strontium calcium copper antimonide SrCaCu2Sb2 (P-3m1, No. 164) / ML-r2SCAN+rVV10 / stiffness coefficient c13: 25 GPa
bismuth iridium oxide BiIr2O5 (Pnma, No. 62) / ML-r²SCAN / minimum unscreened plasma energy over polarizations: 1.05 eV